| compound | theory | remark | mass density (ρ) [g cm⁻³] |
|---|---|---|---|
| amorphous Se54Te46 | ML-r2SCAN+rVV10 | a learned potential made the glass | 5.10 |
| amorphous K2O-La2O3-TiO2 (16.8 mol% La2O3 and 13.1 mol% TiO2, balance K2O) | ML-r2SCAN+rVV10 | a learned potential made the glass | 3.71 |
| amorphous Al2O3-SrO-Y2O3 (32.6 mol% Al2O3 and 12.3 mol% Y2O3, balance SrO) | ML-r2SCAN+rVV10 | a learned potential made the glass | 3.99 |
| amorphous As12Sb3Te30Ti55 | ML-r2SCAN+rVV10 | a learned potential made the glass | 5.39 |
| amorphous Na2O-Ga2O3-SiO2 (33.3 mol% SiO2 and 20 mol% Ga2O3, balance Na2O) | ML-r2SCAN+rVV10 | a learned potential made the glass | 3.17 |
| amorphous Se82Cu18 oxide | ML-r2SCAN+rVV10 | a learned potential made the glass | 4.26 |
| amorphous SiO2-B2O3-ZnO (25 mol% B2O3 and 17.5 mol% ZnO, balance SiO2) | ML-r2SCAN+rVV10 | a learned potential made the glass | 2.40 |
| amorphous Si94Y6 oxynitride with 7% N | ML-r2SCAN+rVV10 | a learned potential made the glass | 2.46 |
| amorphous B2O3/TiO2/Al2O3-doped SiO2 (8.4 mol% B2O3, 6.7 mol% TiO2 and 3.9 mol% Al2O3) | ML-r2SCAN+rVV10 | a learned potential made the glass | 2.24 |
| amorphous Si77Al23 oxynitride with 50% N | ML-r2SCAN+rVV10 | a learned potential made the glass | 2.85 |
| amorphous SiO2-Sc2O3-Al2O3 (26.6 mol% Sc2O3 and 13.3 mol% Al2O3, balance SiO2) | ML-r2SCAN+rVV10 | a learned potential made the glass | 2.98 |
| amorphous As51S8Si41 | ML-r2SCAN+rVV10 | a learned potential made the glass | 3.69 |
| amorphous S49Sb7Ti44 | ML-r2SCAN+rVV10 | a learned potential made the glass | 3.98 |
| amorphous B72Ta28 | ML-r2SCAN meta-GGA | a learned potential made the glass | 10.21 |
| amorphous Ca56Ti23Si21 oxynitride with 12% N | ML-r2SCAN+rVV10 | a learned potential made the glass | 3.13 |
| amorphous Cu65Y18Zr17 oxide | ML-r2SCAN+rVV10 | a learned potential made the glass | 5.58 |